Q: What does ML-DFT (r2SCAN) give for Sc₂TiRu₂ in Cmmm, orthorhombic?
A: The minimum plasma frequency is 3.34 eV.